Learned estimates of DFT results for real and hypothetical materials (not calculations)

ML-r2SCAN with HSE06 band edges gives a vacancy on the Y sublattice in hexagonal Y₃CuSnS₇ [P6₃] (in the growth that favours it most) (remark: further charges may be stable) a formation energy for E_F in the middle of the band gap of 1.96 eV.